compound & method & remark & mass density (ρ) [g/cm3] \\
\hline
amorphous B40W32Zr19Al9 oxide & ML-r2SCAN+rVV10 & a learned potential made the glass & 4.2 \\